formula, symmetry, case, functional, remark, result
"amorphous Se-Sb (18 at.% Sb, balance Se)", -, -, ML-r²SCAN+D3, a learned potential made the glass, estimated energy gap excluding band tails 1.12 eV
Hf2AlCuGePt, P-62m, -, ML-PBEsol, -, enthalpy of formation -0.76 eV per atom
Ti₅Sn₅Pd₂S₈ (titanium tin palladium sulfide), "P2/c, No. 13", -, ML-r²SCAN, -, estimated bandgap energy 0.00 eV
In0.5Al0.5As/AlAs on GaSb(001), -, -, ML-HSE06 with spin–orbit coupling, this method failed a lab check, CBO (second layer − the first layer) 0.17 eV
YPdPt₆ intermetallic, "P4/mmm, No. 123", -, ML-r²SCAN, -, enthalpy of formation -0.54 eV per atom
amorphous La66In19Nb8Fe7 oxide, -, -, ML-r²SCAN+rVV10, a learned potential made the glass, mass density (ρ) 6.17 g/cc
Hf4NbB4, I4/m, (110) surface, ML-RPBE, -, RPBE-calculated chlorine adsorption energy ΔE_Cl* -2.52 eV
As₂Se₂S, "R3̄m, No. 166", -, ML-HSE06+D3, -, ε∞ 25.3
Sr₆LaRh(BO₃)₆, "R3̄, No. 148", "neutral Sr-site vacancy, Sr-rich regime", ML-r²SCAN, -, formation enthalpy 8.44 eV
Er3OsGe, Fmmm, (110) surface, ML-r²SCAN, -, specific surface energy 1.18 J m-2
"film of F4̄3m CdTe (110) on Pbcn V₂C (010), lattice match 4", -, -, ML-r²SCAN+rVV10, this method failed a lab check, interfacial work of separation 1.89 J m-2
Ca₃AlP₃ (calcium aluminum phosphide), "P2₁/c, No. 14", Al-site vacancy, ML-r²SCAN with HSE06 band edges, further charges may be stable, trap level Et − Ev (+/0) 0.78 eV